Estimated by a model fitted to DFT

Q: What does surrogate HSE give for Ga on Ge's site next to Zn on Ge's site in diamond-cubic Ge (Fd-3m) (remark: shallow levels aren't counted)?
A: The (-2/-3) CTL above the VBM is 0.5 eV.

Task: estimate the ML-predicted r²SCAN result for interstitial vanadium diffusion in monoclinic hafnium(IV) oxide (3+ charge state).
Answer: migration barrier 2.62 eV

Q: What does ML-estimated HSE give for Hf on Ga's site next to interstitial Cr in wurtzite GaN (P63mc) (remark: shallow levels aren't counted)?
A: The (+3/+2) CTL above the VBM is 1.09 eV.

Task: estimate the ML-HSE result for a complex of Na incorporated on the Hf sublattice and Zn incorporated on the Zr sublattice (Na$_{Hf}$–Zn$_{Zr}$) in monoclinic hafnium zirconate (Pc) (an ordered alloy).
Answer: binding energy of the complex (Na$_{Hf}^{-1}$ + Zn$_{Zr}^{-1}$ → (Na$_{Hf}$–Zn$_{Zr}$)$^{-2}$, energy released on pairing) 0.92 eV